CaPaV2O8 in I-4m2
functional: ML-r²SCAN
size of the spin polarisation at Fermi level: 99.9 %